Compound	Symmetry	Theory	Remark	Result
(101) CoAg4Ca surface	Pmma	ML-DFT-PBEsol	-	electron work function 3.68 eV
Ru5Mo2Si	Pbam	ML-DFT (r2SCAN)	-	formation energy -0.23 eV atom⁻¹
Sn(100) on PtCoO2(11−20) (delafossite structure)	-	ML-r2SCAN+rVV10	this method failed a lab check	work of separation W_sep 1.75 J m⁻²
β-Al0.25In0.5Ga1.25O3/β-Al1.5Ga0.5O3 on β-Al0.75In0.25GaO3(010)	-	an ML model of a dielectric-dependent hybrid + SOC	this method failed a lab check	valence-band offset (β-Al0.25In0.5Ga1.25O3 minus β-Al1.5Ga0.5O3) 0.30 eV